Surrogate-model predictions

Task: estimate the ML-estimated r2SCAN+rVV10 result for SrNiF6(10-10) with an YH2(111) overlayer (remark: this method failed a lab check: work of separation).
Answer: W_sep 5.6 J/m2

Q: What does ML-estimated r2SCAN+rVV10 give for I4/mcm Hf2Si(101) on C2/m CuAl(10-1)?
A: The W_sep is 3.4 J/m2.

Q: What does ML-estimated r2SCAN+rVV10 give for VB2(10-12) with a PrHg(110) overlayer?
A: The W_sep is 2.6 J/m2.

Q: What does ML-estimated r2SCAN+rVV10 give for Ca4As2O(001) with a PaAs2(001) overlayer (remark: this method failed a lab check: work of separation)?
A: The W_sep is 0.6 J/m2.

Q: What does ML-estimated r2SCAN+rVV10 give for CaO(100) with a Na2S5(001) overlayer?
A: The W_sep is 0.4 J/m2.

Q: What does ML-estimated r2SCAN+rVV10 give for V(110) on Ca-ended CaSnO3(010) (orthorhombic perovskite structure) (remark: this method failed a lab check: a work of adhesion's change between two substrates)?
A: The W_sep is 1.8 J/m2.

Q: What does ML-estimated r2SCAN+rVV10 give for TaGe2(0001) with a LaNi2(111) overlayer?
A: The W_sep is 2.7 J/m2.

Task: estimate the ML-estimated r2SCAN+rVV10 result for SrZnF4(001) with a Cr3C2(100) overlayer (remark: this method failed a lab check: work of separation).
Answer: W_sep 1.4 J/m2